Surrogate-model predictions for known or invented materials.

Calculations on Mn2Al8Cu3Pt6N3 [Cmmm] with ML-DFT (r2SCAN) yield a bulk modulus of elasticity of 178 GPa.